{"compound": "C14H15NO7", "space_group": "P21", "system": "neutral O vacancy, O-rich", "method": "ML-r2SCAN", "formation energy [eV]": 1.8}
{"compound": "HfSiY", "space_group": "P4/nmm, no. 129", "system": "neutral missing Si atom, Si-rich", "method": "ML-r2SCAN", "formation energy [eV]": 3.5}
{"compound": "Cu2HgS2SiTe2", "space_group": "C2, no. 5", "system": "Hg-site Li", "method": "ML-r2SCAN with HSE06 band edges", "remark": "further charges may be stable", "transition level above valence band (0/-1) [eV]": 0.0}
{"compound": "GaTi4Zn3", "space_group": "Pmmm, no. 47", "method": "ML-r2SCAN", "formation energy [eV per atom]": -0.3}
{"compound": "Mn12P5", "space_group": "I4/m", "method": "ML-r2SCAN", "predicted band gap [eV]": 0.0}
{"compound": "CsAgPSe3", "space_group": "R3", "method": "ML-r2SCAN+rVV10", "hole mass [m_e]": 1.8}
{"compound": "Hf12Ti5N18", "space_group": "P-3m1", "system": "(10-12) surface", "method": "ML-r2SCAN", "work function [eV]": 2.7}
{"compound": "ML phosphorene supported on HfSiS", "method": "ML-r2SCAN+rVV10 with HSE06 band edges", "remark": "this method failed a lab check", "electron barrier [eV]": 0.8}
{"compound": "In2O(10-12) surface", "space_group": "P6_3/mmc, no. 194", "method": "an ML model of the study of adsorption in HSE06 (starting from r2SCAN's structures)", "adsorption energy of F by HSE06 [eV]": -0.6}
{"compound": "lithiophosphate-structured Li3PO4(110)/K(110) interface", "method": "ML-r2SCAN+rVV10", "remark": "this method failed a lab check", "work of separation [J/m²]": 0.2}
{"compound": "As2BaCoNi(001) surface", "space_group": "I-4m2, no. 119", "method": "ML-RPBE", "adsorption energy of H by RPBE [eV]": 0.1}
{"compound": "AlN", "space_group": "P6_3mc, no. 186", "system": "Al-site Si", "method": "ML-r2SCAN with HSE06 band edges", "remark": "further charges may be stable", "transition level above valence band (+1/0) [eV]": 5.4}
{"compound": "a-SiO2/a-HfO2 (oxide layer: 50% B + 50% Sc)", "method": "ML-r2SCAN", "remark": "a learned potential made the glass; this method failed a lab check; the HfO2 is largely crystalline", "threshold shift [V]": -0.17}
{"compound": "CdCu2GeS2Se2", "space_group": "C2, no. 5", "system": "Cu-site Co, in the growth that favours it most", "method": "ML-r2SCAN with HSE06 band edges", "remark": "further charges may be stable", "formation energy with Fermi level in mid gap [eV]": 0.5}
{"compound": "ReB2/InGaP2(001) metal-semiconductor junction", "method": "ML-r2SCAN with HSE06 band edges", "remark": "this method failed a lab check", "electron barrier [eV]": 0.7}
{"compound": "amorphous HfO2 covered by Co3Sc", "method": "ML-r2SCAN", "remark": "a learned potential made the glass; this method failed a lab check", "effective work function [eV]": 3.7}
{"compound": "LaO4P(112) surface", "space_group": "I4_1/a, no. 88", "method": "ML-r2SCAN", "surface energy [J/m²]": 0.8}
{"compound": "BeP2Zr2", "space_group": "P6_3/mmc, no. 194", "method": "ML-r2SCAN", "plasma frequency [eV]": 2.7}
{"compound": "non-crystalline WTeSe (atomic ratio W:Te:Se = 34:54:12)", "method": "ML-r2SCAN+rVV10", "remark": "a learned potential made the glass", "density [g/cm³]": 7.8}
{"compound": "Se", "space_group": "R-3m", "system": "dilute Mn solute", "method": "ML-r2SCAN+rVV10", "heat of solution from its element [eV]": -1.5}
{"compound": "B2P2S14W3", "space_group": "P-6, no. 174", "system": "missing S atom, in the growth that favours it most", "method": "ML-r2SCAN+rVV10 with HSE06 band edges", "remark": "further charges may be stable", "formation energy with Fermi level in mid gap [eV]": 1.0}
{"compound": "non-crystalline Mg–Al–Si–O (22.8 at.% Mg, 12.5 at.% Al, 7.7 at.% Si and 57 at.% O)", "method": "ML-r2SCAN", "remark": "a learned potential made the glass", "predicted gap with tail states [eV]": 3.9}
{"compound": "BeCl2", "space_group": "Ibam", "system": "Co on Be's site", "method": "ML-r2SCAN+rVV10 with HSE06 band edges", "remark": "further charges may be stable", "transition level above valence band (0/-1) [eV]": 5.4}
{"compound": "Dy3InSe6", "space_group": "Cmc2_1, no. 36", "method": "ML-DD-r2SCANH with spin-orbit coupling", "remark": "4f levels left out", "predicted band gap [eV]": 2.5}
{"compound": "non-crystalline Bi–Mg–O–N (40 at.% Bi, 4 at.% Mg, 40.4 at.% O and 15.7 at.% N)", "method": "ML-r2SCAN with HSE06's shift", "remark": "a learned potential made the glass; this method failed a lab check", "predicted Tauc gap [eV]": 2.3}
{"compound": "orthorhombic SrH2(100) on InSe(0001) [P-6m2]", "method": "ML-r2SCAN+rVV10 with HSE06 band edges", "valence offset (film less substrate) [eV]": -0.1}
{"compound": "Ac3Au3Ta4", "space_group": "I-43d, no. 220", "method": "ML-r2SCAN, quasi-harmonic to first order", "mean linear thermal expansion at 300 K by r2SCAN [10⁻⁶/K]": 11}
{"compound": "non-crystalline GeAsSbTe (atomic ratio Ge:As:Sb:Te = 40:7:25:28)", "method": "ML-r2SCAN with HSE06's shift", "remark": "a learned potential made the glass; this method failed a lab check", "predicted Tauc gap [eV]": 0.3}
{"compound": "Ga2P2SeTe3", "space_group": "C2/m, no. 12", "method": "ML-r2SCAN+rVV10", "shear modulus [GPa]": 17}
{"compound": "CuTi4Sn3O12", "space_group": "R-3", "method": "ML-HSE06", "predicted band gap [eV]": 1.5}
{"compound": "amorphous Sb54Te31Ge15", "method": "ML-r2SCAN+rVV10", "remark": "a learned potential made the glass", "Young's modulus [GPa]": 28}
{"compound": "Tb2MgS4", "space_group": "Pca21", "method": "ML-r2SCAN", "mean lattice thermal conductivity with one isotope of each element at 300 K by the Boltzmann equation in r2SCAN [W/(m K)]": 2.4}